At the ML-DFT (r2SCAN) level, a LaSi2/InGaP2(001) stack shows an interface energy of -0.38 J/m².

According to ML-r2SCAN+rVV10, the Cr–Mg exchange defect in Mg3Cr2S6 (P-31c, trigonal) (charge: 0) has an energy to exchange two nearby atoms of 0.77 eV.

At the ML-DFT (r2SCAN) level, a stack with a mixed oxide of protactinium (50%) and strontium (50%) between amorphous SiO2 and amorphous HfO2 (remark: a learned potential made the glass; this method failed a lab check; the HfO2 is largely crystalline) shows a threshold shift of -0.563 V.

At the ML-DFT (r2SCAN) level, the (110) surface of SrAl2GeO6 (C2/c) shows a surface energy of 1.03 J/m².

At the ML-DFT (r2SCAN) level, a VAu gate on amorphous Al2O3 (remark: a learned potential made the glass; this method failed a lab check) shows an effective work function of 4.43 eV.

At the ML-DFT (r2SCAN) level, Ba4AuIn2 (I4/mmm) shows a formation energy of -0.51 eV per atom.

At the ML-r2SCAN+rVV10 with HSE06 band edges level, Pnma MoO3(100) covered by I41md NbP(103) (remark: this method failed a lab check) shows an electron barrier of 0.26 eV.

According to ML-r2SCAN+rVV10, Ba3CaSeS3 (P4/mmm, tetragonal) has a hole mass of 0.85 m_e.

According to ML-HSE06 with spin–orbit coupling, In0.5625Ga0.4375P0.375Sb0.625/AlSb on GaSb(001) (remark: this method failed a lab check) has a hole barrier from the first layer into the second of 0.19 eV.

At the ML-DFT (r2SCAN) level, MnCo20Al2B7 (Fm-3m) shows a shear modulus of 111 GPa.

At the ML-DFT (r2SCAN) level, Sc4TiIn2Hg2 (P-3m1, trigonal) shows a formation energy of -0.41 eV per atom.

At the ML-DFT (r2SCAN) level, a MoAl gate on amorphous HfO2, interfacial oxygen 7 nm⁻² (remark: a learned potential made the glass) shows a unrelaxed work of separation of 3.10 J/m².

According to ML-hybrid DFT (HSE06), Mg_Sr in SrCuScSe2S (Cmcm, orthorhombic) (remark: further charges may be stable) has a transition level above valence band (+1/0) of 0.01 eV.

According to ML-DFT (r2SCAN), Zr2Ge3 (C2221) has a bulk modulus of 120 GPa.

According to ML-r2SCAN+rVV10, C14H20Cl4Se2O4U (P-1, triclinic) has a bulk modulus of 12.5 GPa.

According to ML-DFT (r2SCAN), a crystalline NbAlN2 gate on amorphous HfSiO4, interfacial oxygen 2 nm⁻² (remark: a learned potential made the glass; this method failed a lab check) has an effective work function of 4.05 eV.

According to ML-r2SCAN+U, Sr3CuMgO6 (P-1, triclinic) has a shear modulus of 57 GPa.

According to an ML model of a dielectric-dependent hybrid with spin–orbit coupling, the BaZr0.25Hf0.75O3/LaLuO3 interface (substrate: KTa0.5Nb0.5O3(001)) (remark: this method failed a lab check) has an electron barrier from the first layer into the second of 1.91 eV.

According to ML-r2SCAN+rVV10, Fm-3m PbSe(110) covered by Ia-3 Sc2O3(100), lattice match 2 (remark: this method failed a lab check) has a work of separation of 0.95 J/m².

According to ML-r2SCANh, neutral V_Se in ZnAlSbSe (R3m, rhombohedral) (Se-rich growth conditions) has a formation energy of 4.01 eV.

According to ML-DFT (r2SCAN), a stack with a mixed oxide of neodymium (75%) and magnesium (25%) between amorphous SiO2 and amorphous HfO2 (remark: a learned potential made the glass; this method failed a lab check; the HfO2 is largely crystalline) has a threshold shift of -0.543 V.

At the ML-r2SCAN+rVV10 level, GeSeS glass (atomic ratio Ge:Se:S = 28:63:9) (remark: a learned potential made the glass) shows a density of 3.93 g/cm³.

According to ML-r2SCAN with HSE06 band edges, Mo_Ta in Sr4Ta2O9 (P63/m, hexagonal) (remark: further charges may be stable) has a transition level above valence band (+1/0) of 3.61 eV.

According to ML-DFT (r2SCAN), Co4Si3Cu (Immm, orthorhombic) has a predicted band gap of 0.00 eV.

At the ML model of a dielectric-dependent hybrid with spin–orbit coupling level, the K0.5Na0.5Ta0.75Sb0.25O3/PbZr0.5Hf0.5O3 interface (substrate: LaGa0.5Sc0.5O3(001)) (remark: this method failed a lab check) shows an electron barrier from the first layer into the second of 0.15 eV.

At the ML-hybrid DFT (HSE06) level, TbBi2O4Cl (P4/mmm, tetragonal) shows an electronic permittivity of 4.88.

At the ML-r2SCAN+rVV10 with HSE06 band edges level, I4/mmm Ca4Bi2O(001) covered by P21/c Pt5Se4(001) (remark: this method failed a lab check) shows an electron barrier of 1.23 eV.

At the ML-DFT (r2SCAN) level, the (101) surface plane of zirconium nickel tin (Pnma, orthorhombic) shows a surface energy of 1.55 J/m².

According to ML-HSE06 with spin–orbit coupling, the ZnSTe (Te fraction 0.3125)/InP interface (substrate: InP(001)) (remark: this method failed a lab check) has an electron barrier from the first layer into the second of -0.37 eV.

At the ML-r2SCAN+rVV10 level, single-layer α-In2Se3 (octahedral In down)/Ni(111) shows a unrelaxed work of separation of 1.91 J/m².

At the ML-r2SCAN with HSE06 band edges level, a CrB/Ge(111) stack (remark: this method failed a lab check) shows an electron barrier of 0.61 eV.

According to ML-r2SCAN with hybrid band edges, amorphous Zr0.8Ti0.2O1.45N0.36 deposited on SiGe (remark: a learned potential made the glass; this method failed a lab check) has an electron barrier of 0.84 eV.